Estimates, from a fitted model

Columns: ML-estimated formation energy [eV/atom]; ML-estimated bulk modulus [GPa]
Ce2Mn2O7 -2.99 166
orthorhombic HInS2 (Pnma) -0.52 28.1
triclinic ZnSb2F12 (zinc hexafluoroantimonate) (P-1) -2.41 23.5
Fe2YH20 -0.02 21.9
BaSrO2 -2.94 82
AgHF2 (silver bifluoride) -1.38 34.9
Cs4NdCl7 -2.44 16.4
K(AuS)2 -0.53 24.2
rhombohedral Cd4STe3 (R-3m) -0.55 45.1
YbCl -2.06 33.9
FeP2H5O9 -1.75 50
Eu2S3 -2.18 81
Rb2Ce2Lu2O7 -3.35 88
P-3c1 Na2Si4O9 -2.97 104
Ag0.38Te0.62 -0.07 41.4
Hf2SnS6 -1.36 37.2
FeCoAg2Se4 -0.28 47.7
CuI2 (copper(II) iodide) -0.23 17.6
As0.7Sb1.3O3 -1.44 23.4
orthorhombic Zn2N7 (Cmmm) 0.46 28.8
Rb12Pd3Ge4I12Br14 -1.24 12.6
YbH3 (ytterbium trihydride) -0.51 56
Cu51Te14 -0.03 79
KInO2 -1.87 98
I-42d PBrO -1.07 10.5
Rb7Ti3CoCl21 -1.99 16.5
K4I2O -1.54 16.3
trigonal Y2O2Se (yttrium oxyselenide) (P-3m1) -3.57 114
RbCeAl2ZnO6 -3.06 101
Fd-3m Pr2Pt2O7 -2.16 196
SiNiSe3 -0.48 37.9
P63/mcm Zr5Tl3 -0.34 96